Source of all values: a machine-learned model estimating the named method's output, not calculations or measurements. Some random noise has been added.

ML-HSE06 puts the binding energy (separated minus paired, all defects neutral) for the nearest-neighbour pair of Br at a site normally held by S and one Br atom in place of a host S atom in bulk 2H-MoS2 at 0.46 eV.
In the case of the interface between Mg(0001) and CrB-type YSi(010) containing a sheet density of 4.1e14 O atoms per cm² (remark: not checked against measurements), the work of separation (relaxed, with the impurity staying on whichever surface gives the lower energy) from ML-r2SCAN is about 1.1 J/m².
Property: cumulative binding energy; system: a vacancy decorated with three Te and one Sn on adjacent substitutional sites in germanium (remark: all defects neutral); ML-HSE06 value: 7.1 eV.
ML-r2SCAN+rVV10 predicts the film-substrate work of separation (including relaxation, with the impurity remaining on the surface where it is more stable) for the Fe(110)/MnP-type NiGe(011) boundary decorated with O at a dose of 6.5e14 cm^-2 (remark: this method has passed no lab check, and failed one on pairs that react) to be 1.5 J/m2.
According to ML-HSE06, the pair binding energy (neutral charge states, negative if unbound) for a single Hf interstitial with substitutional Cl on the O site as its nearest neighbour in bixbyite Sc2O3 equals -1.29 eV.
Result for the LaCu2/Si(111) heterointerface hosting Mo at an interstitial site (remark: an idealized interface), ML-r2SCAN level, segregation energy (best interface site versus semiconductor bulk, negative values favour pile-up): about -1.81 eV.
The ML-HSE06 prediction for the neutral binding energy (referenced to the two isolated neutral defects, positive if pairing is favoured) of Ga2O3 with Bi on the O sublattice sitting right next to one Sn atom in place of a host Ga atom is about 0.9 eV.
For Cr(110)/matlockite-type LaOBr(001) with Cl impurities at 9.7e14 cm⁻² between film and substrate (remark: this method failed a lab check: a work of adhesion's change between two substrates), we find the ML-r2SCAN+rVV10 relaxed work of adhesion to be 0.4 J/m2.
Within ML-HSE06, the pairing energy (isolated neutral defects minus neutral pair, positive if bound) for the nearest-neighbour configuration of one Sb atom in place of a host Sc atom and an interstitial S atom in bixbyite Sc2O3 comes to 4.3 eV.
For the Zr5Te4/Si(110) heterointerface hosting the N_Si substitutional defect (remark: an idealized interface), the segregation energy (energy change on moving the dopant from inside the semiconductor to its most stable interface site) at the ML-r2SCAN level of theory is -3.2 eV.
